Machine-learning estimates for real and hypothetical materials

At the ML-DFT-r2SCAN level, the (001) surface of In31Pt9Pd6Ge2 [Cm] shows a ΔE_CH3* (r2SCAN) of 0.58 eV. According to ML-r2SCAN+rVV10 with HSE06 band edges, hexagonal Si3N4 (0001) on Zn2SiO4 (21-31), fit 3 has a valence band offset of Si3N4 with respect to Zn2SiO4 of 2.08 eV. According to ML-DFT-r2SCAN, Sc2Te3 [C2/m] has a static εr of 24.8. According to ML-r2SCAN+rVV10, the (0001) surface plane of KIrZnH6 [P312, No. 149] has an E_surf of 0.35 J m⁻². According to ML-DFT-HSE06, Ca5ZrN4F2 [Amm2, No. 38] has a predicted band gap Eg of 2.67 eV. According to ML-DFT-r2SCAN, amorphous Si79Ba12B9 oxynitride with 90% N (remark: a learned potential made the glass) has an ε(0) of 9.2. At the ML-DFT-PBEsol level, Ba3Y3Ni2Ru [P3m1] shows a compression modulus of 22.9 GPa. At the ML-DFT-r2SCAN level, F in Co at 450 K shows a segregation free energy at grain boundaries (ΔF_seg) of -1.32 eV. At the ML-r2SCAN with HSE06 band edges level, the Si (111)/Nb2AlC interface (remark: this method failed a lab check) shows a Schottky barrier to the conduction band of 0.31 eV. At the ML-DFT-r2SCAN level, the ZnO (0001)/LaPb3 interface shows an interfacial energy of -1.85 J m⁻². At the ML-DFT-r2SCAN level, Yb on F-terminated diamond(001) shows an interfacial energy of -3.62 J m⁻². At the ML-r2SCAN+U+rVV10 level, the (001) surface plane of Na2V4O11 [P-1, No. 2] shows an E_surf of 0.38 J m⁻². At the ML-r2SCAN+rVV10 level, LiF (100) covered by NbAs (103) (remark: this method failed a lab check) shows an interface separation energy of 0.30 J m⁻². According to ML-DFT-r2SCAN, the ZnS (001)/WB2 interface has an interfacial energy of 1.64 J m⁻². According to ML-r2SCAN+rVV10 with HSE06 band edges, single-layer SnS2 supported on In (101) (remark: this method failed a lab check) has a Schottky barrier to the conduction band of 0.16 eV. At the ML-DFT-r2SCAN level, amorphous SiO2/HfO2 with an oxide layer of 75% Ag and 25% Pb (remark: a learned potential made the glass; this method failed a lab check; the HfO2 is largely crystalline) shows a threshold voltage shift ΔVth of -0.928 V.